Formula & Space group & Method & Hole mass [m_e] \\
\hline
LiOsWO6 & Fmm2, #42 & ML-r2SCAN & 2.11 \\
NdAgCl4 & P-1, #2 & ML-r2SCAN+rVV10 & 3.06 \\
(NH4)2NbOF5 & Cmcm, #63 & ML-r2SCAN+rVV10 & 6.1 \\
Rb2NaAlF6 & I4/m, #87 & ML-r2SCAN & 13.1 \\
P8H15N3O3Cr & P-1, #2 & ML-r2SCAN+rVV10 & 9.6 \\
Rb2CaZnP2 & P-4m2 & ML-r2SCAN+rVV10 & 1.41 \\
BaZrNb2O8 & P-3m1, #164 & ML-r2SCAN & 2.61 \\
RbGeB3O7 & Pna2_1, #33 & ML-r2SCAN & 12.6 \\